{"compound": "rhombohedral Ra5N3", "space_group": "R-3m", "system": "migration of the nitrogen vacancy, path: the easiest", "method": "ML-r2SCAN on a learned potential's paths", "migration energy ΔEm [eV]": 1.16}
{"compound": "amorphous Te-Ge-Se (18 at.% Ge and 17 at.% Se, balance Te)", "method": "ML-r²SCAN", "remark": "a learned potential made the glass", "static relative permittivity εr": 23.5}